Estimates for ideal, clean interfaces

W-terminated WC(0001) (tungsten carbide type) covered by Ir(001)
functional: ML-predicted r²SCAN+rVV10
remark: this method has passed no lab check, and failed one on pairs that react
separation work: 6.42 J/m2

orthorhombic YSi(010)/hexagonal Si<sub>3</sub>N<sub>4</sub>(10-10)
functional: ML-predicted r²SCAN+rVV10
remark: this method failed a lab check: work of separation
ideal work of separation (W<sub>sep</sub>): 2.46 J/m2

Ta-terminated Ta<sub>2</sub>N(10−11) (ε-Fe2N type) covered by Sn(100)
functional: ML-predicted r²SCAN+rVV10
remark: this method has passed no lab check, and failed one on pairs that react
separation work: 3.18 J/m2

Fm-3m Rh(100) on Fd-3m LaRh2(111)
functional: ML-predicted r²SCAN+rVV10
ideal work of separation (W<sub>sep</sub>): 3.68 J/m2

hexagonal TaSi<sub>2</sub>(0001)/hcp Er(0001)
functional: ML-predicted r²SCAN+rVV10
ideal work of separation (W<sub>sep</sub>): 3.47 J/m2

rhombohedral ScBO<sub>3</sub>(10-14)/monoclinic MgWO<sub>4</sub>(010)
functional: ML-predicted r²SCAN+rVV10
ideal work of separation (W<sub>sep</sub>): 0.79 J/m2

B2 TmTl(100)/orthorhombic PdGe(011)
functional: ML-predicted r²SCAN+rVV10
ideal work of separation (W<sub>sep</sub>): 3.06 J/m2

rhombohedral LiPb(10-11)/β-Li<sub>3</sub>Sb(100)
functional: ML-predicted r²SCAN+rVV10
remark: this method failed a lab check: work of separation
ideal work of separation (W<sub>sep</sub>): 0.93 J/m2

P63/mmc Tl(10-10) on Pnma SrSnO3(010)
functional: ML-predicted r²SCAN+rVV10
remark: this method failed a lab check: work of separation
ideal work of separation (W<sub>sep</sub>): 0.93 J/m2

CaWO<sub>4</sub>(112) (scheelite type) covered by Ce(001)
functional: ML-predicted r²SCAN+rVV10
remark: this method failed a lab check: a work of adhesion's change between two substrates
separation work: 1.5 J/m2

cubic Ir<sub>3</sub>Ge<sub>7</sub>(110)/cubic LaMg<sub>2</sub>(110)
functional: ML-predicted r²SCAN+rVV10
ideal work of separation (W<sub>sep</sub>): 2.72 J/m2

Pm-3m SrMg(100) on C2/m CoGe(110)
functional: ML-predicted r²SCAN+rVV10
ideal work of separation (W<sub>sep</sub>): 2.46 J/m2

face-centered cubic Rh(111)/t-ZrO<sub>2</sub>(100)
functional: ML-predicted r²SCAN+rVV10
remark: this method failed a lab check: work of separation
ideal work of separation (W<sub>sep</sub>): 1.56 J/m2

α-Ta(110)/cubic Laves phase MgCu<sub>2</sub>(110)
functional: ML-predicted r²SCAN+rVV10
ideal work of separation (W<sub>sep</sub>): 3.52 J/m2

P63/mmc PtSn(10-11) on Fm-3m ThO2(110)
functional: ML-predicted r²SCAN+rVV10
remark: this method failed a lab check: work of separation
ideal work of separation (W<sub>sep</sub>): 1.14 J/m2

tetragonal CdZnTe<sub>2</sub>(100) [zincblende (110)]/tetragonal SrS<sub>2</sub>(001)
functional: ML-predicted r²SCAN+rVV10
ideal work of separation (W<sub>sep</sub>): 0.3 J/m2

hexagonal TiSe(10-10)/tetragonal CuGaSe<sub>2</sub>(110)
functional: ML-predicted r²SCAN+rVV10
remark: this method failed a lab check: work of separation
ideal work of separation (W<sub>sep</sub>): 0.51 J/m2

orthorhombic perovskite SrNbO<sub>3</sub>(010)/orthorhombic Sr<sub>3</sub>Sn<sub>2</sub>O<sub>7</sub>(100)
functional: ML-predicted r²SCAN+rVV10
remark: this method failed a lab check: work of separation
ideal work of separation (W<sub>sep</sub>): 3 J/m2

hexagonal Hf<sub>5</sub>Al<sub>3</sub>N(10-11)/α-Ta(110)
functional: ML-predicted r²SCAN+rVV10
ideal work of separation (W<sub>sep</sub>): 3.71 J/m2

hexagonal YB<sub>2</sub>(11-20)/orthorhombic CoGe<sub>2</sub>(201)
functional: ML-predicted r²SCAN+rVV10
ideal work of separation (W<sub>sep</sub>): 2.82 J/m2

orthorhombic IrGe(001)/hexagonal Ho(0001)
functional: ML-predicted r²SCAN+rVV10
ideal work of separation (W<sub>sep</sub>): 3.95 J/m2

P63/mmc Tb(0001) on Fm-3m LaH2(111)
functional: ML-predicted r²SCAN+rVV10
ideal work of separation (W<sub>sep</sub>): 1.79 J/m2

cubic CoAl(110)/orthorhombic LaAsTe(101)
functional: ML-predicted r²SCAN+rVV10
remark: this method failed a lab check: work of separation
ideal work of separation (W<sub>sep</sub>): 1.3 J/m2

cubic HfN(100)/face-centered cubic Au(111)
functional: ML-predicted r²SCAN+rVV10
ideal work of separation (W<sub>sep</sub>): 2.44 J/m2

hexagonal Tm(0001)/hexagonal TaSi<sub>2</sub>(0001)
functional: ML-predicted r²SCAN+rVV10
ideal work of separation (W<sub>sep</sub>): 3.55 J/m2

tetragonal SrGa<sub>4</sub>(101)/hexagonal CuS(0001)
functional: ML-predicted r²SCAN+rVV10
ideal work of separation (W<sub>sep</sub>): 1.51 J/m2

I4/mcm Co2B(110) on Pm-3m YZn(100)
functional: ML-predicted r²SCAN+rVV10
ideal work of separation (W<sub>sep</sub>): 4.33 J/m2

MAX-phase Ti<sub>2</sub>GaN(0001)/cubic ScPt<sub>3</sub>(100)
functional: ML-predicted r²SCAN+rVV10
ideal work of separation (W<sub>sep</sub>): 5.69 J/m2

tetragonal Sr<sub>2</sub>Nb<sub>5</sub>O<sub>9</sub>(001)/cubic BaNbO<sub>3</sub>(111)
functional: ML-predicted r²SCAN+rVV10
ideal work of separation (W<sub>sep</sub>): 1.93 J/m2

I4/mmm Pt2Si(112) on P-6m2 MoP(10-11)
functional: ML-predicted r²SCAN+rVV10
ideal work of separation (W<sub>sep</sub>): 3.19 J/m2

orthorhombic Ge<sub>2</sub>ON<sub>2</sub>(110)/orthorhombic AlO<sub>2</sub>H(100)
functional: ML-predicted r²SCAN+rVV10
ideal work of separation (W<sub>sep</sub>): 0.77 J/m2

perovskite KTaO<sub>3</sub>(110)/yellow TlI(001)
functional: ML-predicted r²SCAN+rVV10
ideal work of separation (W<sub>sep</sub>): 0.52 J/m2